{"formula": "Sc2TiZn2GeB2O12", "sg": "P2_1/c", "case": "at T = 300 K", "xc": "ML-r2SCAN+U", "isotopically pure lattice thermal conductivity [W/(m K)]": 5.3}
{"formula": "Ba2Si2Ge15", "sg": "P2_1/m", "xc": "ML-DFT-r2SCAN", "shear modulus [GPa]": 45.3}
{"formula": "monolayer MoS2 on Y(10-10)", "xc": "ML-r2SCAN+rVV10 with HSE06 band edges", "remark": "this method failed a lab check", "electron barrier [eV]": 0.64}
{"formula": "SnOF", "sg": "P4_12_12", "xc": "ML-r2SCAN+U", "formation energy [eV per atom]": -2.11}